Values estimated by a neural network (not calculations):

| formula | space group | case | method | result |
|---|---|---|---|---|
| ZrV₂S | Cmmm | (021) face | ML-RPBE | ΔE_H (RPBE) -1.0 eV |
| ordered LuIn₀.₂₅Ga₀.₇₅O₃ | P2₁/m | (001) face | ML-r2SCAN meta-GGA | meta-GGA (r2SCAN) adsorption energy for *H 0.3 eV |
| ThMgSb₂ | I4/mmm | (105) face | ML-RPBE | ΔE_H (RPBE) -0.1 eV |
| Re4Al11 | P-1 | (011) surface | ML-RPBE | ΔE_H (RPBE) -0.5 eV |
| Fe₂Ni₄GaSn | P4/mmm | (112) face | ML-RPBE | ΔE_O (RPBE) 0.0 eV |
| As6AlSe2 | C2 | (001) surface | an ML model of the study of adsorption in HSE06+D4 (starting from r2SCAN's structures) | ΔE_ads of H (HSE06-D4) 0.2 eV |
| Zr₆PtP₂ | P6̄2m | (112̄0) face | ML-r2SCAN meta-GGA | H₂O adsorption energy (r2SCAN) -1.3 eV |
| Ca₂PtGa₇ | P4̄m2 | (111) face | an ML model of the study of adsorption in HSE06 (starting from r2SCAN's structures) | HSE06 adsorption energy of S -1.4 eV |
| Si₃Tc₂NiPd₄ | Pmmn | (001) face | ML-RPBE | ΔE_S (RPBE) -0.9 eV |
| BaZn2As2 | I4/mmm | (102) surface | ML-BEEF-vdW, on RPBE's structures | BEEF-vdW sulfur adsorption energy E_ads -0.6 eV |
| VPdCu2 | P4/mmm | (102) surface | ML-RPBE | ΔE_C (RPBE) 2.1 eV |
| YWAs4 | Pbam | (211) surface | ML-r2SCAN meta-GGA | CO adsorption energy (r2SCAN) -1.7 eV |